{"formula": "film of Pd5In3 on Ge(100)", "xc": "ML-r²SCAN", "interfacial energy σ [J/m^2]": 0.61}
{"formula": "BiGaSe3", "sg": "Cmc21", "case": "(010) surface", "xc": "ML-r2SCAN+rVV10", "valence band maximum below the vacuum level [eV]": 6.07}
{"formula": "In0.5Al0.5As0.4375Sb0.5625/Cd0.8125Zn0.1875Se interface grown on InP(001)", "xc": "ML-HSE06 + spin-orbit coupling", "remark": "this method failed a lab check", "valence band offset of the first layer with respect to the second layer [eV]": 1.24}
{"formula": "InNb2Bi", "sg": "P4/nmm", "xc": "ML-r2SCAN+rVV10", "predicted VBM–CBM gap [eV]": 0.00}
{"formula": "In0.3125Al0.3125Ga0.375As0.3125Sb0.6875/Al0.75In0.25As interface grown on In0.25Al0.75As(001)", "xc": "ML-HSE06 + spin-orbit coupling", "remark": "this method failed a lab check", "valence band offset of the first layer with respect to the second layer [eV]": 1.14}
{"formula": "Ba7PtAu4", "sg": "No. 8", "xc": "ML-r²SCAN", "predicted VBM–CBM gap [eV]": 0.00}
{"formula": "a-Si27Ta8.1O46.1N18.8", "xc": "ML-r²SCAN", "remark": "a learned potential made the glass", "formation energy E_f [eV per atom]": -2.27}
{"formula": "I4/mmm Pt2Si(112) on Fm-3m MgO(100), fit 2", "xc": "ML-r2SCAN+rVV10", "remark": "this method failed a lab check", "work of separation W_sep [J/m^2]": 0.81}
{"formula": "Pd7Cu4Sn", "sg": "No. 164", "xc": "ML-r²SCAN", "modulus of rigidity (G) [GPa]": 52}
{"formula": "1L-HfS2 contacted by Tl(10-10)", "xc": "ML-r2SCAN+rVV10 with HSE06 band edges", "remark": "this method failed a lab check", "n-SBH [eV]": 0.24}
{"formula": "C14H23POSi", "sg": "P-1", "xc": "ML-r2SCAN+rVV10", "m_e* [m_e]": 6.0}
{"formula": "Bi3Te4 bilayer", "xc": "ML-r2SCAN+rVV10", "remark": "this method failed a lab check", "ideal work of separation [J/m^2]": 0.332}